crystal	symmetry	system	theory	remark	result
film of cubic ZrC(100) on trigonal La₂O₃(0001)	-	-	ML-r²SCAN+rVV10	this method failed a lab check	work of separation 1.17 J/m²
a-Hf₀.₂₉As₀.₃₃Se₀.₃₈	-	-	ML-r²SCAN+rVV10	a learned potential made the glass	elastic modulus (E) 49.1 GPa
crystalline CrNb in contact with a-HfO₂, with 2 O/nm² at the interface	-	-	ML-DFT (r2SCAN)	a learned potential made the glass; this method failed a lab check	effective metal work function 3.84 eV
monoclinic BaGd₂Zr₁₀O₁₉	C2	-	ML-DFT (r2SCAN)	-	low-frequency dielectric constant 23.9
triclinic K₁₄Ca₈Al₂Tl₇Cl₄₃	P1̄	-	ML-r²SCAN+rVV10	-	CBM effective mass 1.89 m0
NiAlF6	R-3	-	ML-r²SCAN+U and HSE06	-	high-frequency dielectric constant 2.55
YAg4Al3(SeO4)8	C2/m	-	ML-r²SCANh	-	formation enthalpy -1.20 eV per atom
a-Hf₀.₄₆Ge₀.₂₈Al₀.₂₆O₁.₈₇	-	-	ML-DFT (r2SCAN)	a learned potential made the glass	ε_s 12.9
monoclinic Al₂VGa₄Co	C2	-	ML-DFT (r2SCAN)	without LO-TO splitting	highest optical phonon frequency at Γ 365 1/cm
(100)-oriented tetragonal Rb₂CuPdF₉ surface	P4/mmm	from the bulk band edges	ML-DFT (r2SCAN)	-	valence band maximum below the vacuum level 8.29 eV
K2PtS2	Immm	(100) surface	ML-r²SCAN+rVV10	-	surface formation energy 0.59 J/m²
triclinic Lu₆InGaO₁₂	P1̄	-	ML-hybrid DFT (HSE06)	-	high-frequency dielectric constant 3.73